These calculated values have been blurred a little, so none is exact.

At the approximate r2SCAN+rVV10 with HSE06 band edges level, the E$_{c}$(TiNBr) - E$_{c}$(MoS$_{2}$) for TiNBr on MoS2 is -1.20 eV.
Entry for a vertical CdCl$_{2}$/SrFI heterostructure of monolayers: approximate r2SCAN+rVV10 with HSE06 band edges E$_{c}$(CdCl$_{2}$) - E$_{c}$(SrFI) = -1.99 eV.
The table lists the approximate r2SCAN+rVV10 with HSE06 band edges E$_{c}$(MoTeSe) - E$_{c}$(PtSeTe) for a vertical MoTeSe/PtSeTe heterostructure of monolayers as about -0.11 eV.
The approximate r2SCAN+rVV10 with HSE06 band edges value of the E$_{c}$(PtS$_{2}$) - E$_{c}$(Mo$_{0.75}$W$_{0.25}$Se$_{2}$) for a vertical PtS$_{2}$/W$_{0.25}$Mo$_{0.75}$Se$_{2}$ heterostructure of monolayers is -0.7 eV.
The short answer is that the approximate r2SCAN+rVV10 with HSE06 band edges E$_{c}$(Mg(OH)$_{2}$) - E$_{c}$(BiClTe) for a vertical Mg(OH)$_{2}$/BiClTe heterostructure of monolayers is 3.6 eV.
The approximate r2SCAN+rVV10 with HSE06 band edges prediction for the E$_{c}$(HfSe$_{3}$) - E$_{c}$(WTeSe) of a vertical HfSe$_{3}$/WTeSe heterostructure of monolayers is 0.14 eV.
[approximate r2SCAN+rVV10 with HSE06 band edges] The E$_{c}$(SnSe$_{2}$) - E$_{c}$(ZrNCl) for a vertical SnSe$_{2}$/ZrNCl heterostructure of monolayers is about -0.84 eV.
In the case of a vertical W$_{0.25}$Mo$_{0.75}$Te$_{2}$/WTeS heterostructure of monolayers, the E$_{c}$(Mo$_{0.75}$W$_{0.25}$Te$_{2}$) - E$_{c}$(WTeS) from approximate r2SCAN+rVV10 with HSE06 band edges is about 0.5 eV.
